Machine-learning estimates, not calculations

Calculations on a substitutional platinum atom adjacent to chlorine in an interstitial position in elemental silicon (Si) with ML-estimated DFT-HSE06 yield a pair binding energy (Fermi level at the conduction band minimum, positive = bound) of 1.37 eV.

Calculations on interstitial antimony (Sb_{i}) diffusion in fluorite-type calcium difluoride (5+ charge state) with ML-DFT-r2SCAN yield a migration barrier of 3.09 eV.

With ML-DFT-HSE06, we obtain for substitutional nitrogen on the phosphorus site adjacent to chromium in an interstitial position in indium monophosphide (InP) (remark: shallow levels aren't counted) a trap level E_t − E_v (+2/+1) of 0.37 eV.

Calculations on Ba on Ga's site next to Zn on Ga's site in zinc-blende GaAs [F-43m] with surrogate DFT-HSE06 (remark: shallow levels aren't counted) yield a trap level E_t − E_v (0/-1) of 0.46 eV.

Calculations on substitutional chlorine on the carbon site adjacent to substitutional sulfur on the carbon site in β-carborundum with surrogate DFT-HSE06 yield a pair binding energy (Cl_{C}^{+1} + S_{C}^{+2} + e⁻ → (Cl_{C}–S_{C})^{+2}, positive = bound) of -0.28 eV.

Calculations on P on N's site next to Sc on B's site in h-BN [P63/mmc] with ML-estimated DFT-HSE06 (remark: shallow levels aren't counted) yield a trap level E_t − E_v (+2/+1) of 1.1 eV.

With ML-DFT-HSE06, we obtain for substitutional phosphorus on the nitrogen site adjacent to substitutional yttrium on the aluminum site in aluminium nitride (AlN) a pair binding energy (neutral defects, positive = bound) of -0.26 eV.

With ML-estimated DFT-HSE06, we obtain for substitutional lanthanum on the zirconium site adjacent to antisite oxygen on the zirconium sublattice in ordered Hf0.5Zr0.5O2 [Pc, no. 7] (ordered alloy) (remark: shallow levels aren't counted) a trap level E_t − E_v (-2/-3) of 3.36 eV.

Calculations on substitutional nitrogen on the oxygen site adjacent to potassium in an interstitial position in cubic scandium sesquioxide with ML-estimated DFT-HSE06 yield a pair binding energy (N_{O}^{0} + K_{i}^{+1} → (N_{O}–K_{i})^{+1}, positive = bound) of 0.14 eV.

Calculations on interstitial tungsten (W_{i}) diffusion in tetragonal zirconium(IV) oxide (neutral charge state) with ML-predicted DFT-HSE06 yield a migration barrier of 1.85 eV.

With ML-DFT-HSE06, we obtain for N on O's site next to Zr on Ce's site in ceria (CeO2) [Fm-3m] (remark: shallow levels aren't counted) a trap level E_t − E_v (+2/-1) of 1.81 eV.

Calculations on substitutional lanthanum on the gallium site adjacent to antisite zinc on the indium sublattice in indium gallium zinc oxide (InGaZnO4) [P2/m, no. 10] (ordered alloy) with ML-DFT-HSE06 (remark: shallow levels aren't counted) yield a trap depth E_c − E_t (+2/+1) of 2.98 eV.

Calculations on F migration by the vacancy mechanism in BeO [P63mc] (wurtzite, on O's site, paired with a vacancy of O, charge +1) with ML-estimated DFT-r2SCAN yield a migration barrier of 4.68 eV.

Calculations on substitutional nitrogen on the oxygen site adjacent to substitutional niobium on the hafnium site in polar orthorhombic hafnium(IV) oxide [Pca2_1, no. 29] with ML-predicted DFT-HSE06 yield a pair binding energy (Fermi level at the conduction band minimum, positive = bound) of -0.52 eV.

With surrogate DFT-HSE06, we obtain for substitutional iron on the molybdenum site adjacent to substitutional scandium on the molybdenum site in 2H-moly disulfide [P6_3/mmc, no. 194] a pair binding energy (neutral defects, positive = bound) of -0.02 eV.

Calculations on substitutional gallium on the germanium site adjacent to substitutional zinc on the germanium site in alpha-quartz germanium(IV) oxide [P3_121, no. 152] with ML-predicted DFT-HSE06 (remark: shallow levels aren't counted) yield a trap level E_t − E_v (0/-1) of 1.76 eV.

Calculations on substitutional niobium on the zirconium site adjacent to substitutional tin on the silicon site in zircon (ZrSiO4) with ML-DFT-HSE06 (remark: shallow levels aren't counted) yield a trap level E_t − E_v (+1/0) of 3.8 eV.

Calculations on Mo on Ga's site next to a vacancy of O in β-Ga2O3 [C2/m] with estimated DFT-HSE06 yield a pair binding energy (Mo_{Ga}^{+2} + V_{O}^{+2} → (Mo_{Ga}–V_{O})^{+4}, positive = bound) of -1.22 eV.

With estimated DFT-HSE06, we obtain for substitutional indium on the magnesium site adjacent to substitutional zirconium on the magnesium site in magnesium monoxide (MgO) (remark: shallow levels aren't counted) a trap level E_t − E_v (+2/+1) of 4.96 eV.

With estimated DFT-HSE06, we obtain for substitutional tellurium on the oxygen site adjacent to a lanthanum monovacancy in hexagonal lanthanum sesquioxide [P-3m1, no. 164] (remark: shallow levels aren't counted) a trap level E_t − E_v (+1/-1) of 2.37 eV.

Calculations on iron in an interstitial position adjacent to nitrogen in an interstitial position in zinc telluride (ZnTe) with estimated DFT-HSE06 yield a pair binding energy (neutral defects, positive = bound) of 1.26 eV.

Calculations on substitutional boron on the aluminum site adjacent to copper in an interstitial position in α-aluminum(III) oxide [R-3c, no. 167] with surrogate DFT-HSE06 (remark: shallow levels aren't counted) yield a trap level E_t − E_v (-1/-3) of 7.87 eV.

Calculations on substitutional sulfur on the nitrogen site adjacent to oxygen in an interstitial position in gallium mononitride (GaN) with estimated DFT-HSE06 (remark: shallow levels aren't counted) yield a trap level E_t − E_v (+1/-1) of 2 eV.

Calculations on W on Hf's site next to a vacancy of Hf in HfSiO4 [I41/amd] with estimated DFT-HSE06 yield a pair binding energy (W_{Hf}^{+2} + V_{Hf}^{+1} → (W_{Hf}–V_{Hf})^{+3}, positive = bound) of -0.8 eV.